Surrogate-model predictions for known or invented materials.

When monoclinic B1 Ca2 Ga2 Ir2 [C2/m] is calculated with ML-r²SCAN, the cohesive energy (E_coh) is 5.0 eV per atom.

When hexagonal Ca3 Cl6 F2 Si1 Sr3 [P63] is calculated with ML-r²SCAN+rVV10, the cohesive energy (E_coh) is 4.5 eV per atom.

We ran ML-r²SCAN on cubic Co7 H4 Ti3 [Pm-3m] and found that its cohesive energy (E_coh) is 4.3 eV per atom.

When rhombohedral N4 Y3 Zr1 [R-3m] is calculated with ML-r²SCAN, the cohesive energy (E_coh) is 6.6 eV per atom.

We ran ML-r²SCAN on Gd2MnAu [P63/mmc] and found that its cohesive energy (E_coh) is 4.1 eV per atom.

When tetragonal Be1 Hg1 Sb4 Sn2 [I-4] is calculated with ML-r²SCAN+rVV10, the cohesive energy (E_coh) is 2.8 eV per atom.

When cubic C1 Nb10 Si6 [I-43m] is calculated with ML-r²SCAN, the cohesive energy (E_coh) is 6.6 eV per atom.

We ran ML-r²SCAN on trigonal B1 Pt1 Si1 [P-3m1] and found that its cohesive energy (E_coh) is 5.7 eV per atom.

We ran ML-r²SCAN+rVV10 on tetragonal Ca2 Ge5 Hg2 [P42/m] and found that its cohesive energy (E_coh) is 3.2 eV per atom.

We ran ML-r²SCAN on monoclinic ordered Zr0.75Ti0.25O2 [P21/m] and found that its cohesive energy (E_coh) is 7.4 eV per atom.

We ran ML-r²SCAN+rVV10 on triclinic ordered CsK0.875Rb0.125AsAu [P-1] and found that its cohesive energy (E_coh) is 2.7 eV per atom.

We ran ML-r²SCAN on triclinic Ag1 As4 H3 O12 [P1] and found that its cohesive energy (E_coh) is 3.9 eV per atom.

We ran ML-r²SCAN on rhombohedral Cu2 Ir3 Os2 [R-3m] and found that its cohesive energy (E_coh) is 6.4 eV per atom.

We ran ML-r²SCAN on monoclinic Be1 H3 Na1 [P21/c] and found that its cohesive energy (E_coh) is 2.6 eV per atom.

We ran ML-r²SCAN on orthorhombic Al2 Ba1 Cu3 [Cmmm] and found that its cohesive energy (E_coh) is 3.6 eV per atom.

When orthorhombic Ga2 Nd2 Si4 Tm3 [C222] is calculated with ML-r²SCAN, the cohesive energy (E_coh) is 5.0 eV per atom.

When tetragonal Sc1 Se1 Si1 [P4/nmm] is calculated with ML-r²SCAN, the cohesive energy (E_coh) is 4.8 eV per atom.

When monoclinic Au3 Bi8 S13 [C2/m] is calculated with ML-r²SCAN+rVV10, the cohesive energy (E_coh) is 3.3 eV per atom.

We ran ML-r²SCAN on orthorhombic In1 Mg1 Nb1 Zn1 [Pmmm] and found that its cohesive energy (E_coh) is 3.1 eV per atom.

When orthorhombic Co3 Ga2 Pd1 [Pmma] is calculated with ML-r²SCAN, the cohesive energy (E_coh) is 4.2 eV per atom.

We ran ML-r²SCAN on hexagonal C1 Hf1 Se1 Ti1 [P-6m2] and found that its cohesive energy (E_coh) is 6.6 eV per atom.

We ran ML-r²SCAN+rVV10 on orthorhombic At1 Bi1 F2 In2 O3 [Pbcm] and found that its cohesive energy (E_coh) is 4.0 eV per atom.

When rhombohedral Bi1 Lu3 O6 [R-3m] is calculated with ML-r²SCAN+rVV10, the cohesive energy (E_coh) is 6.5 eV per atom.

We ran ML-r²SCAN on Sr8Li4Ga4As7PF8 [P-4m2] and found that its cohesive energy (E_coh) is 4.2 eV per atom.